Surrogate-model predictions

[ML-r²SCAN+rVV10] Ag(100)/Li₂PdO₂(001) (remark: this method failed a lab check: work of separation): work of interfacial separation = 0.62 J m-2